Approximate values: calculated results with some random noise added.

The approximate HSE06 prediction for the metastable transition level above valence band (+2/+1) of a silicon substitutional on boron adjacent to an oxygen substitutional on nitrogen in cubic BN is about 4.31 eV.
Approximate r²SCAN | hydrogen in an interstitial position adjacent to an oxygen substitutional on nitrogen in β-N4Si3 (remark: the host may rearrange around O_N–H_i(-4); some electrons of O_N–H_i(-4) may be the host's own; O_N–H_i(-4) may not be converged) | metastable transition level above valence band (-3/-4) | 4.25 eV
In this work, the metastable transition level above valence band (-3/-4) for a germanium substitutional on yttrium adjacent to a germanium substitutional on yttrium in cubic O3Y2 (Ia-3) (remark: some electrons of Ge_Y–Ge_Y(-4) may be the host's own; the host may rearrange around Ge_Y–Ge_Y(-4)) at the approximate PBE0 level is 5.92 eV.
Turning to hydrogen in an interstitial position adjacent to a carbon substitutional on aluminum in α-Al2O3, the approximate r²SCAN metastable transition level above valence band (0/-1) amounts to 4.13 eV.
Next is a scandium substitutional on zirconium adjacent to a magnesium substitutional on zirconium in baddeleyite (O2Zr), where approximate HSE06 puts the metastable transition level above valence band (-2/-3) at 1.45 eV.
With the approximate r²SCAN functional, the metastable transition level above valence band (+6/+5) for a tungsten substitutional on hafnium adjacent to a sulfur substitutional on oxygen in monoclinic HfO2 (P21/c) (remark: S_O–W_Hf(+6) may not be converged; the host may rearrange around S_O–W_Hf(+6); a level of S_O–W_Hf may be missing) works out to about 0.57 eV.
For a lithium substitutional on gallium adjacent to a lithium substitutional on gallium in beta-Ga2O3 (C2/m), the approximate HSE06 metastable transition level above valence band (-2/-3) is about 2.19 eV.
For a lithium substitutional on zinc adjacent to a lithium substitutional on zinc in sphalerite SeZn, the metastable transition level above valence band (-1/-2) expected from approximate HSE06 is 0.41 eV.
Checked the approximate HSE06 metastable transition level above valence band (+2/+1) for a fluorine substitutional on nitrogen adjacent to an aluminum substitutional on gallium in wurtzite GaN and got about 2.91 eV.
